Machine-learning estimates, not calculations

L12 ScRh3(100)/olivine-type calcium orthogermanate (010) interface; estimated r2SCAN+rVV10 (remark: this method failed a lab check: work of separation); separation work: 1.19 J m-2
chalcopyrite magnesium germanium arsenide (110)/tetragonal silver gallium selenide (110) interface; estimated r2SCAN+rVV10; separation work: 1.18 J m-2
Pm-3m VTc(100) on I-42d AgAlSe2(101); estimated r2SCAN+rVV10 (remark: this method failed a lab check: work of separation); separation work: 2.5 J m-2
Fm-3m Pd(111) on R3m MoS2(0001); estimated r2SCAN+rVV10 (remark: this method failed a lab check: work of separation); separation work: 1.48 J m-2
fcc copper(111)/L12 ScRh3(100) interface; estimated r2SCAN+rVV10; separation work: 3.82 J m-2
P63/m Si3N4(10-10) on P4/nmm CaHCl(001); estimated r2SCAN+rVV10; separation work: 0.44 J m-2
CsCl-type thorium monotelluride (111)/L10 NbIr(101) interface; estimated r2SCAN+rVV10; separation work: 3.14 J m-2
α-MoB(001)/orthorhombic Ag3Sn(001) interface; estimated r2SCAN+rVV10; separation work: 2.09 J m-2